Surrogate-model predictions

| Crystal | System | Method | Remark | E(+2/+1) − E_VBM [eV] |
|---|---|---|---|---|
| diamond cubic Si | As on Si's site next to interstitial Cu | ML-estimated HSE06 | shallow levels aren't counted | 0.57 |